Machine-learned estimates follow: all values approximate what the named method would give, and none is a calculation or measurement. Some random noise has been added.

What does ML-predicted r2SCAN+rVV10 give for the film-substrate work of separation (including relaxation, with the impurity remaining on the surface where it is more stable) of the Tl(0001)/MoSi2(101) (molybdenum disilicide structure) junction incorporating Cl at 1.44 monolayer coverage (remark: this method has passed no lab check, and failed one on pairs that react)? 1.2 J/m².
For the first-neighbour pair formed by H substituting for As and the Ti interstitial in zinc-blende GaAs, the pair stabilization energy (energy saved by combining two neutral defects into a neutral complex) expected from ML-predicted HSE06 is about 2.2 eV.
Property: overall cluster binding energy (all species neutral, positive when more stable than the fully separated parts); system: the Mg2BiV complex in germanium; ML-predicted HSE06 value: 4.2 eV.
The relaxed work of separation (cost per unit area of detaching the film, with the impurity on the more favourable face) for the In(101)/zircon-type HfSiO4(101) stack with Cl at a coverage of 1 ML between the layers (remark: not checked against measurements), according to ML-predicted r2SCAN, is 0.72 J/m2.
System: NiAl(110) in contact with Al-ended Ti2AlC(0001) (211 MAX structure) across an interface containing 12.4 N atoms per square nanometre (remark: not checked against measurements); functional: ML-predicted r2SCAN; relaxed separation work: about 1.69 J/m2.
At the ML-predicted HSE06 level, the pair stabilization energy (energy saved by combining two neutral defects into a neutral complex) for an interstitial Zr atom with Ba occupying one Mo site as its nearest neighbour in bulk 2H-MoS2 is 2.4 eV.
Modelling Al at a site normally held by Ga directly beside the O-on-As substitution in zinc-blende GaAs with ML-predicted HSE06, one finds that the binding energy (neutral pair relative to its separate neutral parts, positive if bound) is 0.9 eV.
Within ML-predicted r2SCAN, the interfacial dopant segregation energy for interstitial Cl located at the Si(110)/HfRh3 (relaxed from COD 1537856) boundary (remark: an idealized interface) comes to -3.5 eV.
Modelling the Rh(111)-on-SiO2(111) (α-cristobalite structure) interface carrying Cl impurities at 9.5e14 cm⁻² (remark: this method failed a lab check: a work of adhesion's change between two substrates) with ML-predicted r2SCAN+rVV10, one finds that the relaxed work of separation is 0.3 J/m2.
ML-predicted HSE06 puts the trapping energy (energy released when the neutral cluster binds one more neutral interstitial) for the defect in Si made by adding interstitial O to a monovacancy with three S substituted in its first shell at about 1.4 eV.
This section concerns an extra Zr atom between lattice sites at the buried interface of amorphous Nb0.9Ti0.1O2.45-covered SiGe(001) (remark: an idealized interface; a learned potential made the glass), whose interface segregation energy in ML-predicted r2SCAN is -2.1 eV.
The ML-predicted HSE06 functional places the trap binding energy (last interstitial only, all species neutral, positive if trapped) for a vacant site bordered by three P in substitutional positions in Ge after capturing the Na_i defect at 2.9 eV.
The ML-predicted HSE06 pair binding energy for an extra Cu atom between lattice sites and substitutional Ag on neighbouring sites in silicon (remark: all defects neutral) is about 1.2 eV.
According to ML-predicted r2SCAN, the work of separation for the Ni(001)/ZrO2(-111) (baddeleyite structure) interface after the addition of H at a dose of 2.3e14 cm^-2 (remark: not checked against measurements) equals 1.0 J/m².
Entry for interstitial F located at the Ge(111)/WGe2 boundary (remark: an idealized interface): ML-predicted r2SCAN segregation energy (dopant energy at the best interface site minus that inside the semiconductor) = -0.2 eV.
What does ML-predicted HSE06 give for the pair binding energy (energy of the isolated neutral defects minus that of the neutral pair) of an extra Li atom between lattice sites and As on the O sublattice in adjacent positions in the θ-Al2O3 lattice? about 3.6 eV.
